Estimates, from a fitted model

# ML-estimated formation enthalpy [eV/atom]; ML-estimated Young's modulus [GPa]; ML-estimated bulk modulus [GPa]; ML-estimated volume per atom [Å³]; ML-estimated rigidity modulus [gigapascals]
Cl3 Cs2 Li1: -2.25, 22.5, 19, 31, 9
Cr3 Rh1: -0.04, 233, 200, 12.8, 90
Ba1 F4 Li1 (P3121, no. 152): -3.32, 49.7, 44, 14.0, 19
Ga2 Mg1 Te1: -0.44, 55, 40, 25, 22
Be3 Br8 Cs2: -1.58, 15.9, 12, 32, 6.2
CsAuBr4: -0.88, 12.3, 11, 36, 4.7
Pb1 S2: -0.36, 63, 56, 24, 25
Cl2 H4 Ni1 O2: -1.06, 38.7, 27, 11.9, 15
Si1 Zn2: -0.06, 125, 77, 17.4, 51
Cu1 F8 Ti1 Zn1: -2.82, 67, 42, 12.5, 26
Si2 Yb3: -0.72, 85, 62, 24, 34
Rb5Te3: -1.13, 20.4, 16, 43, 8.0
H3 Hf1: -0.33, 153, 130, 7.2, 61
Cu10 Ge3: -0.04, 136, 130, 12.5, 49
Al4 Ni3: -0.59, 225, 140, 13.4, 90
Fe4 I3 Nb2 O12 Tm3: -2.46, 92, 76, 15.9, 36
F4 Gd1 Rb1: -3.96, 62, 53, 16.7, 24
Hf1 O8 Te2: -1.81, 216, 140, 12.0, 90
SrTm6MgC2O15: -3.33, 151, 140, 12.5, 59
Sn1 Te2: -0.21, 36.7, 29, 31, 14
Bi2Zr0.75Hf0.25 (I4/mmm, no. 139): -0.44, 89, 75, 27, 34
Mn2 Si1: -0.33, 249, 150, 11.9, 100
Cs3 O4 P1: -2.45, 30.4, 32, 22, 12
Br3 Rh1: -0.59, 35.1, 24, 26, 13